ordered Hg0.25Cd0.5Zn0.25Te(110) [P-4m2], from the bulk band edges
functional: ML-r2SCAN+rVV10
ionization energy: 5.33 eV

In11MgO48W12(120) [Amm2], from the bulk band edges
functional: ML-hybrid DFT (HSE06)
ionization energy: 5.85 eV

K2NiS2(001) [Immm], from the bulk band edges
functional: ML-DFT (r2SCAN)
ionization energy: 2.01 eV

Ag3VTe2O2 [Cmm2], (110) surface, from the bulk band edges
functional: ML-hybrid DFT (HSE06)
ionization energy: 5.07 eV

AgZnGaTe3 [Cm], (010) surface, from the bulk band edges
functional: ML-r2SCAN+rVV10
ionization energy: 4.85 eV

Ge3MnO8(100) [Cmmm], from the bulk band edges
functional: ML-hybrid DFT (HSE06)
ionization energy: 9.14 eV

CaO3Zr(10-11) [R-3c], from the bulk band edges
functional: ML-DFT (r2SCAN)
ionization energy: 6.13 eV

AlF3 [R-3c], (10-14) surface, from the bulk band edges
functional: ML-DFT (r2SCAN)
ionization energy: 11.55 eV

F4MnSr(213) [I4_1/a], from the bulk band edges
functional: ML-r2SCAN+U
ionization energy: 6.42 eV

F6FeSn(102) [P-1], from the bulk band edges
functional: ML-r2SCAN+U
ionization energy: 6.96 eV

Ca2Cs2O6Te(01-12) [R-3], from the bulk band edges
functional: ML-hybrid DFT (HSE06)
ionization energy: 4.86 eV

C4Dy2O15Rb3Ti(01-18) [R-3m], from the bulk band edges
functional: ML-DFT (r2SCAN)
remark: 4f levels left out
ionization energy: 4.27 eV

GeO4Ti(310) [I4_1/amd], from the bulk band edges
functional: ML-hybrid DFT (HSE06)
ionization energy: 8.85 eV

AgCs2Ge3Sb(20-1) [C2], from the bulk band edges
functional: ML-DFT (r2SCAN)
ionization energy: 3.05 eV

Se3Tl2(010) [Cc], from the bulk band edges
functional: ML-DFT (r2SCAN)
ionization energy: 4.67 eV

FO7Ta2V(110) [Cmmm], from the bulk band edges
functional: ML-DFT (r2SCAN)
ionization energy: 8.17 eV

GeHgNa2O4(101) [I-42m], from the bulk band edges
functional: ML-hybrid DFT (HSE06)
ionization energy: 5.87 eV

Cu2HfTeSeS [R3], (01-12) surface, from the bulk band edges
functional: ML-r2SCAN+rVV10
ionization energy: 4.95 eV

Ba2I2MgO2(001) [I4/mmm], from the bulk band edges
functional: ML-hybrid DFT (HSE06)
ionization energy: 6.38 eV

O4VY(100) [I4_1/amd], from the bulk band edges
functional: ML-hybrid DFT (HSE06)
ionization energy: 8.74 eV

Ba2Sn(101) [Pnma], from the bulk band edges
functional: ML-DFT (r2SCAN)
ionization energy: 2.50 eV

SnSe [Pnma], (100) surface, from the bulk band edges
functional: ML-hybrid DFT (HSE06)
ionization energy: 4.70 eV

Ag2Se4SiZn(110) [I-4], from the bulk band edges
functional: ML-hybrid DFT (HSE06)
ionization energy: 6.30 eV

S3Sc2(010) [Pnma], from the bulk band edges
functional: ML-r2SCAN+rVV10
ionization energy: 5.71 eV

As2K2Ti(130) [Ibam], from the bulk band edges
functional: ML-r2SCAN+rVV10
ionization energy: 2.56 eV

InGaAs2 [I-42d], (110) surface, from the bulk band edges
functional: ML-hybrid DFT (HSE06)
ionization energy: 5.25 eV

BaCd3O8(102) [P-1], from the bulk band edges
functional: ML-hybrid DFT (HSE06)
ionization energy: 5.41 eV

Ca2P24Sr(111) [P-43m], from the bulk band edges
functional: ML-DFT (r2SCAN)
ionization energy: 5.21 eV

Li2N3 [Fdd2], (010) surface, from the bulk band edges
functional: ML-hybrid DFT (HSE06)
ionization energy: 3.96 eV

B2O8Sr4(001) [P-1], from the bulk band edges
functional: ML-hybrid DFT (HSE06)
ionization energy: 5.33 eV

Bi7O16Ta(02-3) [P-1], from the bulk band edges
functional: ML-DFT (r2SCAN)
ionization energy: 6.25 eV

Ba2MoO6Zn(001) [I4/m], from the bulk band edges
functional: ML-hybrid DFT (HSE06)
ionization energy: 4.98 eV